Surrogate-model predictions

film of Al2O3(0001) [R-3c] on GaGeTe(0001) [R-3m]; ML-predicted r2SCAN+rVV10; work of separation W_sep: 0.39 J/m^2
film of Na(110) [Im-3m] on Pr(0001) [P6_3/mmc]; ML-predicted r2SCAN+rVV10; work of separation W_sep: 0.8 J/m^2